crystal	space group	case	functional	remark	result
PbHfO3/NaSbO3 on NdScO3(001)	-	-	an ML model of a dielectric-dependent hybrid+SOC	this method failed a lab check	VBM of PbHfO3 relative to NaSbO3 1.39 eV
Pd3VMn2	#123	-	ML-DFT (r2SCAN)	-	bare plasma frequency ωpl 3.05 eV
B6H10	Cmc21	-	ML-r2SCAN+rVV10	-	E_form -0.06 eV/atom
TlZnInTe3	#8	-	ML-DFT (r2SCAN)	-	ε_elec from r2SCAN 9.6
(0 0 1) KTiF4 surface	#129	-	ML-r2SCAN+U	-	surface energy per unit area 0.31 J m-2
ZrSiSe/ZrNCl monolayer junction	-	-	ML-r2SCAN+rVV10	-	unrelaxed work of separation W_sep 0.23 J m-2
Pb2IBrF2	#99	-	ML-r2SCAN+rVV10	-	electron band mass 0.40 m_0
LaYMgO4	#91	H(i) center	an ML model of the study of a defect (r2SCAN, against HSE06's band edges)	further charges may be stable	ΔEf of the defect at midgap under optimal growth conditions for its formation 0.71 eV
Sr2Nb2TeO10	Pcca	Sr migration by the vacancy mechanism, charge: 2, path: the easiest	ML-r2SCAN on a learned potential's paths	-	activation barrier for hopping 1.71 eV
In(101) deposited on CaCO3(10−14)	-	-	ML-r2SCAN+rVV10 with HSE06 band edges	-	n-type SBH 3.27 eV
RbPrS4	P4/nbm	-	ML-hybrid DFT (HSE06)	4f levels left out	estimated VBM–CBM gap 2.12 eV
Ba2LaBiO6	#12	Se(Bi) center	ML-r2SCAN with HSE06 band edges	further charges may be stable	(0/+1) donor level above the valence band 2.70 eV